According to ML-r²SCAN, a Hf₄CuSi₄/GaN (000-1) Schottky junction has a specific interfacial energy of 0.20 J m⁻².
According to ML-r²SCAN, Y₂C₂S (C2/c) has an elastic shear modulus of 52 GPa.
At the ML-r²SCAN level, the (100) surface of Al₂CaGe₂ (Pnma) shows an E_vac − EF of 2.91 eV.
According to ML-HSEsol, europium orthotantalate (P2₁) has an optical permittivity ε_opt of 4.55.
At the ML model of the study of a defect (r²SCAN+rVV10, against HSE06's band edges) level, a Hᵢ center in Sc₃BiTe₆ (Pmc2₁) (remark: further charges may be stable) shows a defect formation energy at mid-gap under the most favorable growth conditions of 1.49 eV.
According to ML-r²SCAN+rVV10 with HSE06 band edges, the Rb₂Se (110) [Fm-3m]/CeO₂ (110) [Fm-3m] interface has a VBM of the film relative to the substrate of 1.62 eV.
According to ML-r²SCAN with hybrid band edges, the amorphous In₀.₇B₀.₃O₁.₅/Si interface (remark: a learned potential made the glass; this method failed a lab check) has a conduction band offset (barrier for electrons) of -0.84 eV.
According to ML-r²SCAN, a film of Cd₃Zr on amorphous SiO₂ (remark: a learned potential made the glass) has a W_sep (unrelaxed) of 0.29 J m⁻².